compound & theory & remark & estimated Tauc gap [eV] \\
\hline
amorphous N61Nb27Sc12 oxide & ML-r2SCAN with HSE06's shift & a learned potential made the glass; this method failed a lab check & 4.12 \\
a-Ge–Sb–Se (41 at.% Ge, 31 at.% Sb and 28 at.% Se) & ML-r2SCAN with HSE06's shift & a learned potential made the glass; this method failed a lab check & 0.34 \\
a-Si-Zr-O-N (cation ratio Si:Zr = 93:7, N/(N+O) = 0.5) & ML-r2SCAN with HSE06's shift & a learned potential made the glass; this method failed a lab check & 3.95 \\
a-In–Ge–Te–Se (14 at.% In, 36 at.% Ge, 26 at.% Te and 24 at.% Se) & ML-r2SCAN with HSE06's shift & a learned potential made the glass; this method failed a lab check & 0.48 \\
amorphous Ti82Sc9La9 oxide & ML-r2SCAN with HSE06's shift & a learned potential made the glass; this method failed a lab check & 4.12 \\
amorphous Ta81Zn19 oxide & ML-r2SCAN with HSE06's shift & a learned potential made the glass; this method failed a lab check & 4.69 \\
a-LaSiZrO$_x$ (La:Si:Zr = 35:33:32) & ML-r2SCAN with HSE06's shift & a learned potential made the glass; this method failed a lab check & 5.60 \\
a-TaLaO$_x$ (Ta:La = 51:49) & ML-r2SCAN with HSE06's shift & a learned potential made the glass; this method failed a lab check & 5.08 \\